Machine-learning estimates, not calculations

Within ML-predicted r²SCAN+rVV10, A15 Nb3Te(100) on a NaCl-type HoS(100) substrate is found to have a work of separation of 2.02 J/m². Pnma SrRuO3(010) on Im-3m Na(100) was studied in ML-predicted r²SCAN+rVV10, where its work of separation equals 2.43 J/m².